Machine-learning estimates, not calculations

crystal  functional  remark  work of separation [J/m²]
Pm-3m LaSn3(111) on Pm-3m BaMoO3(111)  ML-r2SCAN+rVV10  -  2.07
I41/amd WB(112) on Fm-3m TaN(100)  ML-r2SCAN+rVV10  -  3.6
Fm-3m ScSb(100) on I-4 Cu2ZnGeTe4(001)  ML-r2SCAN+rVV10  this method failed a lab check: work of separation  1.16
hexagonal PtSb(10-10)/orthorhombic Cu3Al(100)  ML-r2SCAN+rVV10  -  1.63